ML-r²SCAN predicts that Sr7In3Ga3Sn3Pt [Cm] has a plasma energy ħω_p of 2.00 eV.